Rough figures, taken from calculations and perturbed at random

compound & symmetry & system & functional & remark & result \\
\hline
monoclinic gallium oxide & - & complex of Ge at the Ga position and Ge at the Ga position (Ge$_{\mathrm{Ga}}$–Ge$_{\mathrm{Ga}}$) & approximate HSE06 & - & pairing energy (Fermi energy at the conduction band edge, positive means attraction) 0.01 eV \\
ferroelectric orthorhombic hafnium oxide & - & complex of Si at the Hf position and Ta at the Hf position (Si$_{\mathrm{Hf}}$–Ta$_{\mathrm{Hf}}$) & approximate HSE06 & the host may rearrange around Si_Hf–Ta_Hf(+3) & pairing energy ((Si$_{\mathrm{Hf}}$–Ta$_{\mathrm{Hf}}$)$^{3+}$ formed from Si$_{\mathrm{Hf}}^{+}$ + Ta$_{\mathrm{Hf}}^{+}$ + h⁺, positive means attraction) 0.53 eV \\
bixbyite indium oxide & Ia$\bar{3}$ & complex of C at the O position and Zr at the In position (C$_{\mathrm{O}}$–Zr$_{\mathrm{In}}$) & approximate HSE06 & - & pairing energy ((C$_{\mathrm{O}}$–Zr$_{\mathrm{In}}$)$^{0}$ formed from C$_{\mathrm{O}}^{2+}$ + Zr$_{\mathrm{In}}^{+}$ + 3 e⁻, positive means attraction) -0.3 eV \\
GaN (gallium nitride) & - & complex of S at the N position and a N self-interstitial (S$_{\mathrm{N}}$–N$_{\mathrm{i}}$) & approximate HSE06 & - & pairing energy ((S$_{\mathrm{N}}$–N$_{\mathrm{i}}$)$^{+}$ formed from S$_{\mathrm{N}}^{+}$ + N$_{\mathrm{i}}^{0}$, positive means attraction) -0.88 eV \\